Estimates from a network trained on simulations for possibly hypothetical materials

When P63/mmc Ti2InN(0001) on P-4m2 InGaSb2(100) [zincblende (110)] is calculated with ML-r²SCAN+rVV10 with HSE06 band edges (remark: this method failed a lab check), the n-type SBH is -0.17 eV.
We ran ML-r²SCAN+rVV10 with HSE06 band edges on a Pt2Si3(10-10) (P6_3/mmc)/MoS2(0001) (P6_3/mmc) Schottky contact (remark: this method failed a lab check) and found that its n-type SBH is 0.58 eV.